Estimates only: a machine-learned model predicted what each named method would give, and no value below is a calculation or measurement. Some random noise has been added.

The table lists the ML-hybrid DFT (HSE06) complex binding energy (positive = bound) for neutral pair from neutral constituents for the Se–Ta complex (SeAs–TaGa) in CuAu-type InGaAs₂ (an ordered alloy) as about 0.4 eV.
If ML-hybrid DFT (HSE06) is used for the defect in Ge made by adding one platinum atom in an interstitial position to the Al3V complex, the resulting neutral-interstitial binding energy is 4.3 eV.
The entry for Se on S's site next to interstitial B in 2H-MoS2 (P63/mmc) records the ML-hybrid DFT (HSE06) binding energy (positive if they attract) (between neutral defects) as about 0.05 eV.
In the case of the interface between Ta(110) and AlF3(10-10) containing sulfur at a coverage of 0.62 ML (remark: not checked against measurements), the work of separation (relaxed, with the impurity staying on whichever surface gives the lower energy) from ML-DFT (r2SCAN) is 0.02 J m⁻².
Next is an extra boron atom between lattice sites at the a-Ho0.7Si0.3O1.41N0.16/Ge(001) interface (remark: an idealized interface; a learned potential made the glass), where ML-DFT (r2SCAN) puts the bulk-to-interface segregation energy at -3.22 eV.
The ML-DFT (r2SCAN) value of the relaxed adhesion energy (work per area to split the interface, minimized over which surface keeps the impurity) for the Fe(110)/CaO(001) stack with fluorine at 6.1 atoms per nm² between the layers (remark: not checked against measurements) is 0.5 J m⁻².
